Machine-learning estimates, not calculations

We ran ML-predicted r2SCAN+rVV10 on Pt3Sn(111) on Sr-terminated cubic perovskite-structured SrVO3(001) (remark: this method has passed no lab check, and failed one on pairs that react) and found that its W_sep is 1.26 J/m². We ran ML-predicted r2SCAN+rVV10 on I41md NbAs(001) with a P4/mbm YB4(001) overlayer and found that its W_sep is 4.53 J/m². We ran ML-predicted r2SCAN+rVV10 on C2/m Ni3Sn4(001) with an I-43d Y2C3(110) overlayer and found that its W_sep is 1.95 J/m². When Fm-3m RbI(110) with a P42/mnm MgF2(110) overlayer is calculated with ML-predicted r2SCAN+rVV10, the W_sep is 0.37 J/m².